Machine-learning estimates, not calculations

ML-predicted HSE06 predicts that carbon replacing sulfur complexed with interstitial vanadium in tungstenite (S₂W) [P6₃/mmc] (remark: shallow levels aren't counted) has a transition level above valence band (+1/0) of 0.56 eV.

ML-HSE06 gives Sc(Ti)-Si(Ti) in anatase O₂Ti [I4₁/amd] (remark: shallow levels aren't counted) a transition level above valence band (+1/0) of 0.89 eV.

ML-predicted HSE06 gives Hf on Al's site next to N on Al's site in wurtzite AlN [P63mc] (remark: shallow levels aren't counted) a transition level above valence band (-2/-3) of 4.84 eV.

surrogate HSE06 gives Fe(Ga)-Cᵢ in hexagonal GaN (remark: shallow levels aren't counted) a transition level above valence band (0/-1) of 2.57 eV.

ML-predicted HSE06 predicts that Sb(In)-Oᵢ in bixbyite In₂O₃ (remark: shallow levels aren't counted) has a transition level above valence band (+2/0) of 1.6 eV.

surrogate HSE06 gives Sc(Hf)-Si(Hf) in monoclinic HfO₂ (remark: shallow levels aren't counted) a transition level above valence band (-2/-3) of 5.25 eV.

surrogate HSE06 predicts that Beᵢ-Coᵢ in zinc-blende GaP (remark: shallow levels aren't counted) has a transition level above valence band (+1/0) of 1.86 eV.

ML-predicted HSE06 gives Mo(Si)-Zn(Si) in sinoite (N₂OSi₂) (remark: shallow levels aren't counted) a transition level above valence band (-1/-2) of 3.84 eV.

ML-estimated HSE06 predicts that Coᵢ-Naᵢ in diamond (C) (remark: shallow levels aren't counted) has a transition level above valence band (+1/0) of 3.55 eV.

ML-estimated HSE06 predicts that Hf(Al)-Te(As) in zinc-blende AlAs [F4̄3m] (remark: shallow levels aren't counted) has a transition level above valence band (+1/0) of 1.93 eV.

surrogate HSE06 predicts that Hf(Zn)-Niᵢ in zinc-blende SZn [F4̄3m] (remark: shallow levels aren't counted) has a transition level above valence band (+3/+2) of 0.38 eV.

surrogate HSE06 gives F(O)-Mn(Sn) in cassiterite (O₂Sn) (remark: shallow levels aren't counted) a transition level above valence band (+2/+1) of 0.58 eV.

ML-estimated HSE06 predicts that P on Mo's site next to interstitial Fe in 2H-MoS2 [P63/mmc] (remark: shallow levels aren't counted) has a transition level above valence band (+1/0) of 1 eV.

surrogate HSE06 predicts that P(Si)-S(N) in beta-N₄Si₃ (remark: shallow levels aren't counted) has a transition level above valence band (0/-2) of 4.48 eV.

ML-predicted HSE06 predicts that Sn on Ga's site next to Te on O's site in β-Ga2O3 [C2/m] (remark: shallow levels aren't counted) has a transition level above valence band (+5/+3) of 0.54 eV.

estimated HSE06 predicts that interstitial O next to interstitial vanadium (V, which isn't a vacancy) in α-Al2O3 [R-3c] (remark: shallow levels aren't counted) has a transition level above valence band (+1/0) of 3.68 eV.

ML-predicted HSE06 gives Pd(Si)-Cᵢ in diamond cubic Si (remark: shallow levels aren't counted) a transition level above valence band (0/-1) of 0.75 eV.

estimated HSE06 predicts that Y on Ge's site next to interstitial Na in rutile GeO2 [P42/mnm] (remark: shallow levels aren't counted) has a transition level above valence band (+1/0) of 0.35 eV.

ML-HSE06 predicts that Mg(In)-Na(In) in zinc-blende InP [F4̄3m] (remark: shallow levels aren't counted) has a transition level above valence band (-1/-2) of 0.49 eV.

surrogate HSE06 predicts that S(Ge)-Feᵢ in diamond-cubic Ge [Fd3̄m] (remark: shallow levels aren't counted) has a transition level above valence band (+1/0) of 0.51 eV.

ML-estimated HSE06 gives Fe(La)-Ga(O) in hexagonal La₂O₃ (remark: shallow levels aren't counted) a transition level above valence band (-2/-3) of 4.38 eV.

ML-predicted HSE06 predicts that Be(La)-Ge(La) in rhombohedral perovskite AlLaO₃ (remark: shallow levels aren't counted) has a transition level above valence band (0/-2) of 3.62 eV.

estimated HSE06 gives S(O)-Zn(Si) in low quartz (O₂Si) (remark: shallow levels aren't counted) a transition level above valence band (+3/+2) of 0.56 eV.

surrogate HSE06 predicts that Se on As's site next to interstitial Mn in zinc-blende GaAs [F-43m] (remark: shallow levels aren't counted) has a transition level above valence band (+1/0) of 1.25 eV.

ML-predicted HSE06 predicts that Ga(O)-Si(Zr) in ordered Hf₀.₅Zr₀.₅O₂ [Pc] (ordered alloy) (remark: shallow levels aren't counted) has a transition level above valence band (+5/+3) of 2.12 eV.

ML-predicted HSE06 predicts that interstitial Cl next to interstitial Cr in 3C-SiC [F-43m] (remark: shallow levels aren't counted) has a transition level above valence band (+3/+2) of 0.43 eV.

estimated HSE06 gives Si(O)-Ti(Ce) in ceria (CeO₂) (remark: shallow levels aren't counted) a transition level above valence band (-1/-2) of 2.89 eV.

ML-estimated HSE06 predicts that F on As's site next to interstitial N in cubic BAs [F-43m] (remark: shallow levels aren't counted) has a transition level above valence band (+1/0) of 0.84 eV.

ML-predicted HSE06 predicts that C(O)-C(Zr) in m-O₂Zr (remark: shallow levels aren't counted) has a transition level above valence band (+4/+2) of 2.72 eV.

estimated HSE06 predicts that interstitial F next to interstitial Ni in wurtzite BeO [P63mc] (remark: shallow levels aren't counted) has a transition level above valence band (+2/+1) of 0.53 eV.

estimated HSE06 gives C(O)-Mo(Sc) in cubic O₃Sc₂ (remark: shallow levels aren't counted) a transition level above valence band (+2/+1) of 2.67 eV.

estimated HSE06 gives Al(Ge)-Be(Ge) in zinc-blende Si₀.₅Ge₀.₅ (ordered alloy) (remark: shallow levels aren't counted) a transition level above valence band (-2/-3) of 0.41 eV.